Task: estimate the ML-r2SCAN+rVV10 shifted to the HSE06 gap result for ordered Sn0.8Ge0.2S [I4].
Answer: photon energy hν at the 1 per micron onset of direct absorption 0.74 eV

Task: estimate the ML-r2SCAN+rVV10 shifted to the HSE06 gap result for Ca4NH5 [P-3m1].
Answer: direct-transition absorption coefficient α(589 nm) 0.0 per μm